Estimates for ideal, clean interfaces

According to ML-predicted r²SCAN+rVV10, a Pb(100)/ZnSnSb2(110) stack (remark: this method failed a lab check: work of separation) has an ideal work of separation (W_sep) of 0.73 J/m2. At the ML-predicted r²SCAN+rVV10 level, a Ni3P(110)/Fe4N(110) stack shows an ideal work of separation (W_sep) of 3.4 J/m2. According to ML-predicted r²SCAN+rVV10, a LaCd(100)/KMgH3(100) stack (remark: this method failed a lab check: work of separation) has an ideal work of separation (W_sep) of 0.58 J/m2. At the ML-predicted r²SCAN+rVV10 level, the Sr(111)/B-type pentoxide-structured Ta2O5(110) interface (remark: this method failed a lab check: a work of adhesion's change between two substrates) shows a separation work of 1.86 J/m2. At the ML-predicted r²SCAN+rVV10 level, a tetragonal YSi2(001)/ZrTe(10-10) stack shows an ideal work of separation (W_sep) of 0.81 J/m2. At the ML-predicted r²SCAN+rVV10 level, the Al(001)/K2NiF4-structured Sr2TiO4(001) interface (remark: this method failed a lab check: a work of adhesion's change between two substrates) shows a separation work of 1.03 J/m2. At the ML-predicted r²SCAN+rVV10 level, a SrNb4O6(001)/cubic HfO2(111) stack (remark: this method failed a lab check: work of separation) shows an ideal work of separation (W_sep) of 1.44 J/m2. According to ML-predicted r²SCAN+rVV10, a VB2(10-11)/hexagonal MoTe2(0001) stack (remark: this method failed a lab check: work of separation) has an ideal work of separation (W_sep) of 0.51 J/m2. According to ML-predicted r²SCAN+rVV10, a TiAl3(112)/Be(10-10) stack has an ideal work of separation (W_sep) of 2.91 J/m2. According to ML-predicted r²SCAN+rVV10, Pm-3m LaPb3(111) on P42/nmc Nb4O5(201) has an ideal work of separation (W_sep) of 1.5 J/m2. At the ML-predicted r²SCAN+rVV10 level, Pm-3m ScPt3(100) on Fm-3m Ca(110) shows an ideal work of separation (W_sep) of 3.3 J/m2. According to ML-predicted r²SCAN+rVV10, a V3Sb(110)/Mg2Sn(110) stack (remark: this method failed a lab check: work of separation) has an ideal work of separation (W_sep) of 2.73 J/m2. At the ML-predicted r²SCAN+rVV10 level, a TbZn(111)/Th(100) stack shows an ideal work of separation (W_sep) of 2.27 J/m2. According to ML-predicted r²SCAN+rVV10, a Na(110)/CoGa3(111) stack has an ideal work of separation (W_sep) of 1.24 J/m2. According to ML-predicted r²SCAN+rVV10, a NdSe(100)/MgGeAs2(110) stack (remark: this method failed a lab check: work of separation) has an ideal work of separation (W_sep) of 1.11 J/m2. At the ML-predicted r²SCAN+rVV10 level, P6/mmm TaB2(10-12) on Pm-3m YAg(110) shows an ideal work of separation (W_sep) of 3.36 J/m2. At the ML-predicted r²SCAN+rVV10 level, R-3c LaCuO3(10-14) on Fm-3m KH(110) (remark: this method failed a lab check: work of separation) shows an ideal work of separation (W_sep) of 1.05 J/m2. At the ML-predicted r²SCAN+rVV10 level, Fm-3m Co2MnGa(110) on P-3m1 TiTe2(0001) shows an ideal work of separation (W_sep) of 1.24 J/m2. According to ML-predicted r²SCAN+rVV10, Fd-3m LaMg2(111) on Cmcm VB(001) has an ideal work of separation (W_sep) of 2.83 J/m2. According to ML-predicted r²SCAN+rVV10, the Nb(110)/Al-ended 211 MAX-structured Ti2AlC(0001) interface (remark: this method has passed no lab check, and failed one on pairs that react) has a separation work of 3.88 J/m2. At the ML-predicted r²SCAN+rVV10 level, a Zr(0001)/NiS(10-11) stack shows an ideal work of separation (W_sep) of 4.28 J/m2. According to ML-predicted r²SCAN+rVV10, an YOF(0001)/SrZnO2(001) stack has an ideal work of separation (W_sep) of 1.51 J/m2. According to ML-predicted r²SCAN+rVV10, a Ti2GaC(0001)/Sr2Si(001) stack (remark: this method failed a lab check: work of separation) has an ideal work of separation (W_sep) of 1.93 J/m2. At the ML-predicted r²SCAN+rVV10 level, a Co2Si(001)/tetragonal HfO2(001) stack (remark: this method failed a lab check: work of separation) shows an ideal work of separation (W_sep) of 1.33 J/m2.